# A fitted model's guesses for possibly hypothetical materials

With ML-HSE06 with spin–orbit coupling, we obtain for the interface of gallium phosphide with InAlP (In content 93.75%) on a (001) GaAs0.5Sb0.5 substrate (remark: this method failed a lab check) an electron barrier from the first layer into the second of 0.07 eV.
Calculations on the interface of Si0.6875Ge0.1875Sn0.125 with SiGe (Ge content 75%) on a (001) Si0.875Ge0.125 substrate with ML-HSE06 with spin–orbit coupling (remark: this method failed a lab check) yield an electron barrier from the first layer into the second of 0.24 eV.
With ML-HSE06 with spin–orbit coupling, we obtain for AlAs0.6875Sb0.3125/MgSe on In0.6875Al0.3125P(001) (remark: this method failed a lab check) an electron barrier from the first layer into the second of 0.00 eV.
Calculations on In0.0625Al0.1875Ga0.75N/ZnO on GaN(0001) with ML-HSE06 with spin–orbit coupling (remark: this method failed a lab check) yield an electron barrier from the first layer into the second of -0.42 eV.
With ML-HSE06 with spin–orbit coupling, we obtain for the interface of germanium with In0.6875Ga0.3125As0.5P0.5 on a (001) InP substrate (remark: this method failed a lab check) an electron barrier from the first layer into the second of 0.03 eV.
Calculations on the interface of In0.125Ga0.875As0.25P0.75 with zinc selenide on a (110) Ge substrate with ML-HSE06 with spin–orbit coupling (remark: this method failed a lab check) yield an electron barrier from the first layer into the second of -0.09 eV.
Calculations on the interface of InGaP (In content 31.25%) with In0.5625Al0.4375As0.9375P0.0625 on a (001) In0.375Ga0.625As substrate with ML-HSE06 with spin–orbit coupling (remark: this method failed a lab check) yield an electron barrier from the first layer into the second of -0.09 eV.
Calculations on the interface of AlAsP (P content 12.5%) with aluminum arsenide on a (110) InAs substrate with ML-HSE06 with spin–orbit coupling (remark: this method failed a lab check) yield an electron barrier from the first layer into the second of 0.10 eV.
Calculations on In0.0625Ga0.9375As0.6875P0.3125/In0.125Al0.875As on GaAs(001) with ML-HSE06 with spin–orbit coupling (remark: this method failed a lab check) yield an electron barrier from the first layer into the second of 0.05 eV.
Calculations on In0.5Ga0.5P/Al0.75Ga0.25As0.3125Sb0.6875 on InP(001) with ML-HSE06 with spin–orbit coupling (remark: this method failed a lab check) yield an electron barrier from the first layer into the second of 0.49 eV.
With ML-HSE06 with spin–orbit coupling, we obtain for Al0.0625Ga0.9375As/AlSb0.4375P0.5625 on GaAs(001) (remark: this method failed a lab check) an electron barrier from the first layer into the second of -0.09 eV.
Calculations on InAs0.375P0.625/CdS0.6875Te0.3125 on GaSb(001) with ML-HSE06 with spin–orbit coupling (remark: this method failed a lab check) yield an electron barrier from the first layer into the second of 0.20 eV.